Estimated by a model fitted to DFT

Compound, Theory, Remark, Work of separation [J m-2]
ErMg(100)/Ba2SnO4(001), surrogate r2SCAN+rVV10, this method failed a lab check: work of separation, 1.62
MoC(11-20)/monoclinic MoO2(10-1), surrogate r2SCAN+rVV10, -, 3.78
I41/a ZrGeO4(001) on P-3m1 Nd2O2S(0001), surrogate r2SCAN+rVV10, -, 1.47
Ag(111)/Ta-ended Ta2AlC(0001) (211 MAX type), surrogate r2SCAN+rVV10, "this method has passed no lab check, and failed one on pairs that react", 3.14
ScSi(111)/SiC(111)B (F-43m), surrogate r2SCAN+rVV10, this method failed a lab check: work of separation, 2.92
MgCu2(110)/monoclinic MoTe2(001), surrogate r2SCAN+rVV10, -, 1.25
YAlO3(100)/Ba3GeO(010), surrogate r2SCAN+rVV10, -, 1.34
V3B2(100)/PtSi(011), surrogate r2SCAN+rVV10, -, 4.48
Pnma Ni3B(001) on Fm-3m Rh(111), surrogate r2SCAN+rVV10, -, 5.12
Pm-3m LaSn3(110) on P-62m SrP(10-10), surrogate r2SCAN+rVV10, this method failed a lab check: work of separation, 1.35
VN(100)/Ag(111), surrogate r2SCAN+rVV10, -, 1.28
FeB(001)/VB2(10-12), surrogate r2SCAN+rVV10, -, 3.84
PdHg(110)/AlSb(111)B, surrogate r2SCAN+rVV10, this method failed a lab check: work of separation, 1.43
BaSiN2(010)/Zn2PN3(100), surrogate r2SCAN+rVV10, -, 0.6
Ti2Se(010)/AuSn(10-10), surrogate r2SCAN+rVV10, -, 2.17
Fm-3m HfC(100) on Pn-3m Ag2O(100), surrogate r2SCAN+rVV10, this method failed a lab check: work of separation, 2.44